# Predictions of a model fitted to DFT for possibly hypothetical materials (not first-principles results)

Formula  Space group  Functional  Largest squared electromechanical coupling factor for thickness-shear vibration [%]
monoclinic Y6SiO12  P21  ML-DFT (r2SCAN)  6.6